Meanwhile, the ML-estimated electrical resistivity of Ta₀.₆₁Mo₀.₃₉ is 11 μΩ cm.
Hi all, just a reminder that the ML-estimated lattice constant a of PtIn (P4/mmm) is 0.329 nm.
Chapter 3 focuses on PdBaAs₂O₈, with an ML-estimated band gap of 2.61 eV.
Quick answer: NiTmPO (R3̄m) has a room-temperature ML-estimated lattice parameter c of 9.74 angstroms.
Short answer: ML-estimated Debye temperature of Nb₀.₁₅Ti₀.₈₅Se₂ is 209 kelvin.
CoTb₂CaS₅: ML-estimated optical dielectric constant = 7.0
Note that the room-temperature ML-estimated band gap of Al₀.₀₀₁₈Si₀.₀₄₄₂Sn₀.₀₀₉Ge₀.₉₄₅ is 0.57 electron-volts.
NbKGeO₅ exhibits an ML-estimated high-frequency permittivity of 3.7.
The reference value for the ML-estimated band gap of Tm₀.₇Fe₀.₃AsO₄ is 1.8 eV.
The standard ML-estimated band-gap energy of SiV₄Se₄S₄ is 0.41 eV.
We note that Ga₂TaMg₂N₅ has an ML-estimated band gap E_g of 3.34 electron volts.
Here, Rb₂ZnGe₂Se₆ has an ML-estimated fundamental band gap of 1.7 eV.
Regarding ZnSb₂Te₄, its ML-estimated thermal conductivity is 0.8 W m⁻¹ K⁻¹.
Sample: LiAlGe₂O₆·H₂O. Known ML-estimated volume per atom: 11.56 Å³.
Property summary for MgLa₂S₄: ML-estimated band gap, 2.89 eV.
pretty sure the ML-estimated volume per atom of LiH8C4FO2 is 8.2 Å³